These calculated values have been blurred a little, so none is exact

approximate HSE06 gives the nearest-neighbour pair of F occupying one N site and the Ca_Ga substitutional defect in wurtzite GaN (P63mc) a binding energy with the Fermi level at the valence band's top of 1.51 eV.
approximate HSE06 gives the F_i defect directly beside the Y-on-Hf substitution in baddeleyite-type HfO2 (remark: Y_Hf–F_i(0) can rearrange into a lower defect; the host may rearrange around Y_Hf–F_i(0); Y_Hf–F_i can rearrange into a lower defect; F_i(+1) can rearrange into a lower defect; F_i can rearrange into a lower defect) a reaction energy gain for Y_Hf(-1) + F_i(+1) → Y_Hf–F_i(0) of 0.73 eV.